Approximate values from a learned model for materials that may not exist:

When Sr9LaTb8V3 [Cm, No. 8] is calculated with ML-r²SCAN, the cohesive energy is 3.1 eV/atom.